Calculated results with some random noise added

formula & space group & case & functional & remark & result \\
\hline
diamond-cubic Ge & Fd$\bar{3}$m, No. 227 & diffusion of Ge-site As via Ge vacancies, q = -2, unpaired electrons: 1 & approximate DFT-HSE06 & At the lowest form or the saddle a carrier is only weakly bound, and spreads over much of the supercell; The program warned of excitonic_instability at the lowest form or on the highest hop, so an electronic state may not be the lowest & migration barrier for 3D diffusion 0.67 eV \\
c-Si & - & Si self-interstitial neighboring Sn on a lattice site & approximate DFT-HSE06 & - & E(0/2+) - E$_{VBM}$ 0.57 eV \\
HfO2 & Pca21 & Sc on Hf's site next to Ta on Hf's site & approximate DFT-HSE06 & some electrons of Sc_Hf–Ta_Hf(-5) may be the host's own; Sc_Hf–Ta_Hf(-5) may not be converged; some electrons of Sc_Hf–Ta_Hf(-6) may be the host's own; Sc_Hf–Ta_Hf(-6) may not be converged & E(6-/5-) - E$_{VBM}$ 5.89 eV \\
beta-Ga2O3 & C2/m & S on O's site next to a vacancy of O & approximate DFT-HSE06 & S_O–v_O(+6) may not be converged; the host may rearrange around S_O–v_O(+6) & E(4+/6+) - E$_{VBM}$ -0.09 eV \\
theta-Al$_{2}$O$_{3}$ & C2/m, No. 12 & substitutional N impurity at the O site neighboring a substitutional Mg impurity at the Al site & approximate DFT-HSE06 & - & binding energy for (Mg$_{Al}$–N$_{O}$)$^{2+}$ formed from Mg$_{Al}^{0}$ + N$_{O}^{2+}$ (energy cost of separating the pair) 1.47 eV \\
cubic BAs & F-43m & Si on B's site next to interstitial H & approximate DFT-HSE06 & - & binding energy for (Si$_{B}$–H$_{i}$)$^{0}$ formed from Si$_{B}^{+}$ + H$_{i}^{-}$ (energy cost of separating the pair) 0.87 eV \\
HfZrO$_{4}$ & Pc, No. 7 & substitutional Mg impurity at the Hf site neighboring a substitutional Al impurity at the Hf site, an ordered alloy & approximate DFT-HSE06 & the host may rearrange around Al_Hf–Mg_Hf(0); the host may rearrange around Mg_Hf(0) & binding energy for neutral defects (energy cost of separating the pair) 1.13 eV \\
zircon-type HfSiO$_{4}$ & - & substitutional N impurity at the O site neighboring a substitutional La impurity at the Hf site & approximate DFT-HSE06 & - & binding energy for Fermi level in the middle of the gap (energy cost of separating the pair) -0.79 eV \\
Y2O3 & Ia-3 & F migration by the interstitial mechanism, bixbyite, charge -1 & approximate DFT-r2SCAN & - & migration barrier for 3D diffusion 1.47 eV \\
wurtzite AlN & - & Al-site vacancy neighboring a substitutional Zn impurity at the Al site & approximate DFT-HSE06 & Zn_Al–v_Al(-4) may not be converged; Zn_Al–v_Al can rearrange into a lower defect & E(4-/3-) - E$_{VBM}$ 4.11 eV \\
β-Si$_{3}$N$_{4}$ & P6$_{3}$/m, No. 176 & O in an interstitial position neighboring a substitutional O impurity at the N site & approximate DFT-HSE06 & the host may rearrange around O_N(-1); the host may rearrange around O_i(-2) & binding energy for (O$_{N}$–O$_{i}$)$^{3-}$ formed from O$_{N}^{-}$ + O$_{i}^{2-}$ (energy cost of separating the pair) 0.1 eV \\
cubic In$_{2}$O$_{3}$ & - & substitutional Sn impurity at the In site neighboring a substitutional N impurity at the O site & approximate DFT-HSE06 & the host may rearrange around N_O–Sn_In(+3) & binding energy for (N$_{O}$–Sn$_{In}$)$^{3+}$ formed from N$_{O}^{2+}$ + Sn$_{In}^{+}$ (energy cost of separating the pair) -0.05 eV \\